At the ML-HSE06 hybrid DFT level, Ba2CaSnSe4 (0 0 1) (P2/m) (from the bulk band edges) shows an E_vac − E_VBM of 2.98 eV. According to ML-r2SCAN+U+rVV10, the (110) surface of RbMo2O2Br7 (C2/c) (from the bulk band edges) has an E_vac − E_VBM of 6.86 eV. At the ML-HSE06 hybrid DFT level, the (001) surface of Ca3Ti2O5F4 (I4/mmm) (from the bulk band edges) shows an E_vac − E_VBM of 7.35 eV. According to ML-r2SCAN meta-GGA, the (10-10) surface of MgPo (P63mc) (from the bulk band edges) has an E_vac − E_VBM of 5.73 eV. At the ML-r2SCAN+rVV10 level, HfTlMoF6 (1 0 0) (P21) (from the bulk band edges) shows an E_vac − E_VBM of 5.44 eV. According to ML-r2SCAN+rVV10, Ca3Bi2Te6 (01-111) (R-3m) (from the bulk band edges) has an E_vac − E_VBM of 4.81 eV. According to ML-r2SCAN+U, the (111) surface of Ni2Ga2O5 (C2) (from the bulk band edges) has an E_vac − E_VBM of 5.83 eV. According to ML-HSE06 hybrid DFT, Sc6Si4O17 (0 0 1) (P2/c) (from the bulk band edges) has an E_vac − E_VBM of 8.26 eV.